# A fitted model's guesses for possibly hypothetical materials (not simulated directly)

compound, space group, case, method, remark, conduction band minimum below the vacuum level [eV]
AgHf2N3, Pnma, "(010) surface, from the bulk band edges", ML-HSE06, -, 2.6
(11-20) HgSSeZn surface, "R3m, No. 160", from the bulk band edges, ML-HSE06, -, 4.9
strontium magnesium fluoride (SrMgF4), "P3m1, No. 156", "(11-20) facet, from the bulk band edges", ML-r²SCAN, -, 1.0
(010) Ba2Cu5S6Y surface, "C2/m, No. 12", from the bulk band edges, ML-r²SCAN, -, 3.0
strontium zinc oxide (SrZnO2), "P3_121, No. 152", "(0001) facet, from the bulk band edges", ML-HSE06, -, 1.6
(10-11) In4O9Ra3 surface, "R32, No. 155", from the bulk band edges, ML-HSE06, -, 2.7
(01-12) Sb2Se6Zn2 surface, "R-3, No. 148", from the bulk band edges, ML-r2SCAN+rVV10, -, 5.0
(110) AuCs2O4P surface, "Cc, No. 9", from the bulk band edges, ML-HSE06, -, 0.6
(100) NiO5Si2 surface, "C2/c, No. 15", from the bulk band edges, ML-HSE06, -, 2.5
(110) GeNa2Te3 surface, "Cmc2_1, No. 36", from the bulk band edges, ML-r2SCAN+rVV10, -, 3.8
(10-10) BeInS7Y3 surface, "P6_3, No. 173", from the bulk band edges, ML-r²SCAN, -, 3.8
CoAlGeS3, P21/m, "(001) surface, from the bulk band edges", ML-HSE06, -, 4.3
(110) H6Mg2NiRb2 surface, "Pnma, No. 62", from the bulk band edges, ML-HSE06, -, 0.5
(010) C8H11NiO7 surface, "P-1, No. 2", from the bulk band edges, ML-HSE06, -, 2.0
(113) BeCdO2 surface, "P4_12_12, No. 92", from the bulk band edges, ML-r²SCAN, -, 4.2
(201) Rb3SbSe3 surface, "P2_13, No. 198", from the bulk band edges, ML-r2SCAN+rVV10, -, 1.6
(001) AsNi3O8 surface, "C2/m, No. 12", from the bulk band edges, ML-r2SCAN+U, -, 6.0
strontium stannate (SrSnO3), "Pm-3m, No. 221", "(110) facet, from the bulk band edges", ML-r²SCAN, -, 4.6
(010) tri-alpha-PbO2-type zinc tantalate surface, -, from the bulk band edges, ML-HSE06, -, 4.1
Cs3Pr3Re2S14, C2/c, "(110) surface, from the bulk band edges", ML-r²SCAN, 4f levels left out, 3.4
(010) BS4Sb surface, "Imma, No. 74", from the bulk band edges, ML-r²SCAN, -, 5.8
(110) Ca4O5Zn surface, "I4/m, No. 87", from the bulk band edges, ML-r²SCAN, -, 0.6
(010) S4SnSr2 surface, "Pnma, No. 62", from the bulk band edges, ML-HSE06, -, 2.4
(010) F9ScSiSn surface, "Pbca, No. 61", from the bulk band edges, ML-r²SCAN, -, 2.6